Properties predicted by machine learning for real and hypothetical materials:

[ML-r²SCAN with HSE06 band edges] YRh5/Si(111) metal-semiconductor junction (remark: this method failed a lab check): electron barrier = 0.55 eV
[ML-r²SCAN with HSE06 band edges] V3B2/6H-SiC(0001) metal-semiconductor junction (remark: this method failed a lab check): electron barrier = 0.79 eV
[ML-r²SCAN with HSE06 band edges] Ta5B6/diamond(110) metal-semiconductor junction (remark: this method failed a lab check): electron barrier = 4.43 eV
[ML-r²SCAN with HSE06 band edges] ScNi/Si(001) metal-semiconductor junction, with interfacial Li (remark: this method failed a lab check): electron barrier = 0.21 eV